Estimates, from a fitted model

# ML-estimated bulk modulus [GPa]
Na0.34Sr0.66Mg0.46Si2Te0.54O6 94
Li6Dy2Se3S3 46.2
MnCuN2O8 21.7
Nd2Mn3Te7S2 44.2
B3H 86
RbCSO 16.6
SrBrI 25.4
Mn0.75Ni0.25O 154
PrPdGa5 87
K2HgSe2 19.9
Sr0.42Ni4As10.87Sn1.13 [Im-3] 104
Cd0.6Be0.4 73
Na6ZnTe4 22.2
CaNi12 163
Cr2GeWO7 189
Pr3Bi2O4 72
Cu3O 110
Pt0.3Cu0.7O 119
potassium triiodide 7.3
Si(Hf3S4)2 117
Ti6AgSiGa4 128
Y3As 58
Ba2PBr [R-3m] 28.7
Ca2SiSeO6 74
SnBi2As4 [R-3m] 46.3
YV3O9 60
AgO3 31.6
Nb8B11 271
Al6Si5 82
LaZr2B2 94
Pb0.49Ca0.51F2 68
iron pernitride 233